Calculated results with some random noise added

approximate r2SCAN run on ZrO2 (space group P21/c), Co migration by the interstitial mechanism, monoclinic, charge +3, unpaired electrons: 2 (remark: If the spin changes on the way, to 4 unpaired electrons, the barrier in r2SCAN could be as low as 2.93 eV) finished: migration barrier in the (1 0 0) plane = 3.14 eV
approximate r2SCAN run on AlAs (space group F-43m, cubic), diffusion of the Mg(Al)-V(Al) complex, zinc-blende, 4- charge state (remark: The guest and the vacancy have formal charges of one sign, so they may repel, and be kept together only by the definition; In r2SCAN a form with the empty site further from the guest, or the host further rearranged, lies up to 0.3 eV below the lowest compact form; The r2SCAN search in 216 sites also met a path whose top is at only about 1.5 eV) finished: three-dimensional migration energy = 2.2 eV
approximate r2SCAN run on WSe2 (space group P6_3/mmc, hexagonal), bromine hopping between interstitial positions, bulk 2H, 1+ charge state finished: migration barrier in the (0 0 1) plane = 0.54 eV
approximate r2SCAN run on GaN (space group P6_3mc, hexagonal), diffusion of the Mg(Ga)-V(Ga) complex, wurtzite, 4- charge state (remark: The guest and the vacancy have formal charges of one sign, so they may repel, and be kept together only by the definition) finished: migration barrier in the (0 0 1) plane = 2.32 eV
approximate r2SCAN run on La2O3 (space group P-3m1, trigonal), diffusion of the B(La)-V(La) complex, hexagonal, 3- charge state finished: migration barrier in the (0 0 1) plane = 1.1 eV
approximate r2SCAN run on Si (space group Fd-3m, cubic), diffusion of the Al(Si)-V(Si) complex, diamond-cubic, neutral charge state, unpaired electrons: 1 finished: three-dimensional migration energy = 1.48 eV
approximate r2SCAN run on CoSi2 (space group Fm-3m, cubic), hydrogen hopping between interstitial positions, fluorite-type finished: three-dimensional migration energy = 0.37 eV
approximate r2SCAN run on YOF (space group R-3m, rhombohedral), ruthenium hopping between interstitial positions, rhombohedral, 2+ charge state (remark: r2SCAN's barrier changed by +0.42 eV from the smaller supercell to the larger, so it may not be converged in the cell's size; In r2SCAN the search met a form with two or more host atoms on other elements' sites, 3.0 eV under the path's top; If the spin changes on the way, to 2 unpaired electrons, the barrier in r2SCAN could be as low as 4.18 eV; If the spin changes on the way, to 2 unpaired electrons, the barrier in HSE06 could be as low as 4.18 eV) finished: migration barrier in the (0 0 1) plane = 4.87 eV
approximate r2SCAN run on CdTe (space group F-43m, cubic), antimony hopping between interstitial positions, zinc-blende, 3+ charge state finished: three-dimensional migration energy = 0.69 eV
approximate HSE06 run on C (space group Fd-3m, cubic), iron hopping between interstitial positions, diamond-cubic, neutral charge state, unpaired electrons: 2 finished: three-dimensional migration energy = 0.5 eV
approximate r2SCAN run on Ge (space group Fd-3m, cubic), diffusion of the P(Ge)-V(Ge) complex, diamond-cubic, 1- charge state (remark: At the lowest form or the saddle a carrier is only weakly bound, and spreads over much of the supercell) finished: three-dimensional migration energy = 0.72 eV
approximate r2SCAN run on GeO2 (space group P3_121, trigonal), indium hopping between interstitial positions, α-quartz, 1+ charge state (remark: The lowest form's or the saddle's largest moves, in the smaller cell and then in HSE06, add up to over 0.8 Å, so HSE06's value is less sure) finished: [0 0 1] migration barrier = 0.58 eV